Predictions of a model fitted to DFT for real and hypothetical materials:

When the Ru(0001)/Ga2O3(100) (β-gallia structure) interface is calculated with ML-r2SCAN+rVV10 with HSE06 band edges, the electron barrier is 0.56 eV.

We ran ML-r2SCAN+D4 on orthorhombic Te2SO7 (Pmn21, orthorhombic) and found that its energy of formation is -1.26 eV per atom.

We ran ML-r2SCAN+rVV10 on orthorhombic V2MgO3 (Immm, orthorhombic) and found that its predicted band gap is 1.72 eV.

When tetragonal ErFeAg2S4 (I-4, tetragonal) (temperature: 300 K) is calculated with ML-r²SCAN, the isotopically pure lattice thermal conductivity is 0.64 W/(m K).

We ran ML-r2SCAN with HSE06 band edges on ScPd2Ga on a β-Ga2O3(-201) substrate (remark: this method failed a lab check) and found that its electron barrier is -0.16 eV.

When La3MnGa3 (C2/m) is calculated with ML-r²SCAN, the predicted band gap is 0.00 eV.

When a carbon-for-phosphorus substitution in monoclinic BiPO4 (bismuth orthophosphate) (C2/c, monoclinic) is calculated with ML-r2SCAN with HSE06 band edges (remark: further charges may be stable), the transition level above valence band (0/-1) is 1.21 eV.

When the (10-10) surface of trigonal Pt3Pd12IrTe16 (P-3m1, trigonal) is calculated with ML-RPBE, the adsorption energy of S by RPBE is 0.01 eV.

We ran ML-HSE06 with spin–orbit coupling on a Ga0.75In0.25Sb/GaAs heterostructure on a (001) InAs substrate (remark: this method failed a lab check) and found that its electron barrier from the first layer into the second is -0.60 eV.

When the (01-1) surface of triclinic SnCoF4 (P-1, triclinic) (from the bulk band edges) is calculated with ML-r²SCAN, the ionization potential is 6.00 eV.

We ran ML-r²SCAN on trigonal CoBaTeO6 (P312, trigonal) and found that its energy of formation is -1.69 eV per atom.

We ran ML-r2SCAN+rVV10 with HSE06 band edges on the Ni(111)/BAs(110) (zinc blende structure) interface and found that its electron barrier is 1.48 eV.

We ran ML-r2SCAN+rVV10 on tetragonal CoMn2CrN (P4/mmm, tetragonal) and found that its bulk modulus is 144 GPa.

We ran ML-HSE on SrCaW2O8 (C2/m) and found that its energy of formation is -2.64 eV per atom.

When RbKRhF6 (P3m1) is calculated with ML-r²SCAN, the hole mass is 19.6 m_e.

We ran ML-HSE06 with spin–orbit coupling on an AlSb0.625As0.375/In0.5Al0.5As0.75Sb0.25 heterostructure on a (001) GaSb substrate (remark: this method failed a lab check) and found that its electron barrier from the first layer into the second is -0.47 eV.

We ran ML-r2SCAN+rVV10 with HSE06 band edges on RuO2(110)/cubic GeTe(110) (remark: this method failed a lab check) and found that its electron barrier is 0.43 eV.

When a film of LiCl(100) on CaMgC2O6(21-34) is calculated with ML-r2SCAN+rVV10 (remark: this method failed a lab check), the work of separation is 0.41 J/m².

When a neutral selenium vacancy defect in triclinic Co2Al2GeTeSe4 (P-1, triclinic) (Se-rich chemical potentials) is calculated with ML-r²SCAN, the defect formation energy is 3.18 eV.

We ran an ML model of the study of adsorption in HSE06 (starting from r2SCAN's structures) on the (0001) surface of trigonal Li2S3N3 (P3m1, trigonal) and found that its adsorption energy of O by HSE06 is 1.87 eV.

We ran ML-r²SCAN on a-SiTiOxNy (Si:Ti = 78:22, O:N = 57:43) (remark: a learned potential made the glass) and found that its static dielectric constant is 8.7.

We ran ML-r2SCAN+rVV10 on YIn(PO4)2 (R-3) and found that its predicted band gap is 4.60 eV.

When triclinic ordered Al0.5Ga1.5ZnSe2.5S1.5 (P-1, triclinic) is calculated with ML-DD-r2SCANH with spin-orbit coupling, the predicted band gap is 3.15 eV.

We ran ML-r2SCAN+rVV10 with HSE06 band edges on P63mc BeO(11-20) on P4/nmm PbBrF(001) and found that its valence offset (film less substrate) is -0.85 eV.